A fitted model's guesses

1. Ti$_{5}$NbZr$_{4}$ (#4): ML-r²SCAN energy of formation 0.1 eV per atom
2. a-Al$_{2}$O$_{3}$/Sb$_{3}$Ag interface: ML-r²SCAN (remark: a learned potential made the glass) unrelaxed work of separation 0.3 J/m²
3. amorphous Sb19P17Te64: ML-r²SCAN+rVV10 (remark: a learned potential made the glass) formation energy 0.1 eV/atom
4. HfB$_{2}$ (0001) with a HfSiO$_{4}$ (100) overlayer: ML-r²SCAN+rVV10 (remark: this method failed a lab check) work of separation 2.5 J/m²
5. Au (111)–rock salt-structured VC (001) interface: ML-r²SCAN+rVV10 (remark: this method failed a lab check) work of separation 1.7 J/m²
6. a-Sn$_{0.55}$Al$_{0.39}$Zn$_{0.06}$O$_{x}$: ML-r²SCAN (remark: a learned potential made the glass) static dielectric constant 13
7. ReMn$_{2}$B$_{4}$ (#71): ML-r²SCAN, quasi-harmonic to first order mean linear thermal expansion at 300 K by r2SCAN 7 10⁻⁶/K
8. Y5AlSi6O21 (P1): ML-PBE0 estimated band gap 7.3 eV
9. a-Sn$_{0.57}$Zr$_{0.22}$In$_{0.17}$Ga$_{0.04}$O$_{x}$: ML-r²SCAN (remark: a learned potential made the glass) static dielectric constant 16
10. Fm-3m BaF2(110) on I4/mcm Ba3TiS5(001): ML-r²SCAN+rVV10 with HSE06 band edges valence offset (film less substrate) -5.2 eV
11. Zn$_{2}$Cd$_{2}$BiTe$_{4}$As$_{3}$Se$_{6}$ (#2): ML-r²SCAN+rVV10 mean lattice thermal conductivity with one isotope of each element at 300 K by the Boltzmann equation in r2SCAN 0.8 W/(m K)
12. ZnSnNb$_{2}$O$_{8}$ (#3), (110)-oriented surface, from the bulk band edges: ML-r²SCAN ionization potential 8.3 eV
13. KHf$_{2}$BTe$_{2}$ (#164), tellurium vacancy hopping, path: the easiest: ML-r²SCAN on a learned potential's paths migration barrier 1.6 eV
14. SiCu2Te2 (Pnma), at 300 K: ML-r²SCAN+rVV10 isotopically pure lattice thermal conductivity 1.6 W/(m K)
15. Cmc21 Rb2S3(110) on R-3m TlSbTe2(0001): ML-r²SCAN+rVV10 with HSE06 band edges valence offset (film less substrate) -1.0 eV
16. 1L-WSe$_{2}$ covered by a-Al$_{0.6}$Hf$_{0.4}$O$_{1.24}$N$_{0.31}$: ML-r²SCAN with hybrid band edges (remark: a learned potential made the glass; this method failed a lab check) electron barrier 1.4 eV